Estimates for ideal, clean interfaces

| formula | method | interface separation energy [J m-2] |
|---|---|---|
| KSmS2(10-14)/Ba3TiS5(001) junction | ML-r²SCAN+rVV10 | 0.6 |